Properties predicted by machine learning for known or invented materials (not first-principles results)

When Hf0.9Tb0.1O1.95 on top of SiGe is calculated with ML-r²SCAN with hybrid band edges (remark: a learned potential made the glass; this method failed a lab check; 4f levels left out), the CBO (Hf0.9Tb0.1O1.95 − SiGe) is 2.06 eV.

When amorphous Zr0.6La0.4O1.1N0.47 on GaN is calculated with ML-r²SCAN with hybrid band edges (remark: a learned potential made the glass; this method failed a lab check), the CBO (Zr0.6La0.4O1.1N0.47 − GaN) is 1.02 eV.

When amorphous BN on GaN is calculated with ML-r²SCAN with hybrid band edges (remark: a learned potential made the glass; this method failed a lab check), the CBO (BN − GaN) is 3.18 eV.

We ran ML-r²SCAN with hybrid band edges on amorphous Ca0.7Hf0.3O1 on GaN (remark: a learned potential made the glass; this method failed a lab check) and found that its CBO (Ca0.7Hf0.3O1 − GaN) is 1.25 eV.

When amorphous La0.8Mg0.2O1.4 on GaSb is calculated with ML-r²SCAN with hybrid band edges (remark: a learned potential made the glass; this method failed a lab check), the CBO (La0.8Mg0.2O1.4 − GaSb) is 2.33 eV.

When Tm0.6P0.4O1.8N0.2 on top of GaN is calculated with ML-r²SCAN with hybrid band edges (remark: a learned potential made the glass; this method failed a lab check; 4f levels left out), the CBO (Tm0.6P0.4O1.8N0.2 − GaN) is 2.99 eV.

We ran ML-r²SCAN with hybrid band edges on Y0.8Zn0.2O1.5 on top of Si (remark: a learned potential made the glass; this method failed a lab check) and found that its CBO (Y0.8Zn0.2O1.5 − Si) is 1.32 eV.

We ran ML-r²SCAN with hybrid band edges on Hf0.8Ba0.2O1.8 on top of GaN (remark: a learned potential made the glass; this method failed a lab check) and found that its CBO (Hf0.8Ba0.2O1.8 − GaN) is 1.99 eV.